Estimates, from a fitted model

For each compound: ML-estimated formation enthalpy [eV/atom]; ML-estimated highest optical phonon frequency [meV]; ML-estimated fusion temperature [kelvin]; ML-estimated average atomic volume [Å³]; ML-estimated thermal conductivity [W/(m K)]
BiCl2I2KS: -0.9 47.4 580 34.2 0.377
Nb1.03Se1.84O0.16: -1.1 53.2 1500 21.1 2.47
Zn2Hg3I7: -0.53 27.2 550 37.9 0.404
copper diiodide: -0.23 22.8 650 32.1 1.48
Nb-V compound NbV5: -0.05 36.6 2000 14.56 20.4
lutetium tribromide: -2.1 25.9 1200 33.2 1.48
lanthanum chromium iodide (La3Cr2I15): -1.2 25.8 840 38.9 0.55
divanadium hydride: -0.13 128 1600 9.75 40.9
praseodymium diarsenide: -1.1 28.7 1600 23.9 1.81
FeS4SnTl2: -0.51 44.5 970 25.5 0.81
Co2O4S: -1.4 127 1300 11.80 2.91
dysprosium oxide fluoride: -4.2 63.2 2400 13.18 5.1
Co-Bi compound CoBi [P63/mmc]: 0.10 29.0 1200 18.53 17.4
Nb-Al-Cu compound NbAl1.85Cu0.15: -0.42 52.2 1800 16.04 14.4
PdSb3: -0.28 22.8 870 24.7 12.1
Cs2GeO2: -1.6 79.8 930 25.9 0.93